Estimated by a model fitted to DFT

crystal  case  functional  migration barrier [eV]
ZrO2  Ca in interstitial configuration carrying total charge +2, tetragonal  ML-predicted r2SCAN  2.03